* Se2H6CoO6 in P21/c: ML-r2SCAN+U+rVV10 shifted to the HSE06 gap refractive index n (λ = 589 nm) 1.75